Machine-learning estimates, not calculations

Compound & Theory & Remark & Work of separation [J m⁻²] \\
\hline
cubic YSb(100)/cubic TiRu(100) interface & ML-predicted r²SCAN+rVV10 & - & 3.57 \\
Pnma SnSe(100) on Fm-3m LiF(100) & ML-predicted r²SCAN+rVV10 & - & 0.28 \\
W(110) on TiSi2(010) (C49 structure) & ML-predicted r²SCAN+rVV10 & this method has passed no lab check, and failed one on pairs that react & 5.18 \\
fcc Pt(111)/monoclinic TiS$_3$(101) interface & ML-predicted r²SCAN+rVV10 & this method failed a lab check: work of separation & 1.57 \\
orthorhombic Pd$_3$S(111)/tetragonal V$_3$B$_2$(100) interface & ML-predicted r²SCAN+rVV10 & - & 4.64 \\
CoAl(110) on TaC(110) (rock salt structure) & ML-predicted r²SCAN+rVV10 & this method has passed no lab check, and failed one on pairs that react & 4.15 \\
P4/mcc NbTe4(111) on Fd-3m YRh2(111) & ML-predicted r²SCAN+rVV10 & - & 2.63 \\
hexagonal Li$_3$P(10-10)/orthorhombic GeS(100) interface & ML-predicted r²SCAN+rVV10 & - & 0.53 \\